Surrogate-model predictions

polar orthorhombic hafnium oxide (Pca21), H at an interstitial site complexed with N at an interstitial site by surrogate HSE06 => binding energy (positive if they attract) (between neutral defects) 3.6 eV
monoclinic zirconia, F dopant on an O site complexed with Be at an interstitial site by estimated HSE06 (remark: shallow levels aren't counted) => transition level above valence band (+3/+1) 4.03 eV
zinc-blende aluminum arsenide, Va_Al-mediated La_Al diffusion, charge state -3 by ML-r2SCAN => migration barrier 2.34 eV
diamond-cubic germanium, substitutional Sn dopant complexed with Mn at an interstitial site by ML-estimated HSE06 => binding energy (positive if they attract) (Sn_Ge(0) + Mn_i(+1) → Sn_Ge–Mn_i(+1)) 0.11 eV